Estimates for ideal, clean interfaces

{"compound": "Ba(110)/MgF2(101)", "method": "ML-predicted r2SCAN+rVV10", "remark": "this method failed a lab check: a work of adhesion's change between two substrates", "work of separation [J/m²]": 0.56}
{"compound": "orthorhombic perovskite BaTiO3(100)/cubic GaP(110)", "method": "ML-predicted r2SCAN+rVV10", "work of separation [J/m²]": 0.66}
{"compound": "hexagonal Nb4AlC3(0001)/cubic LaMg2(111)", "method": "ML-predicted r2SCAN+rVV10", "work of separation [J/m²]": 3.03}
{"compound": "cubic TbHg(111)/orthorhombic YF3(010)", "method": "ML-predicted r2SCAN+rVV10", "remark": "this method failed a lab check: work of separation", "work of separation [J/m²]": 0.75}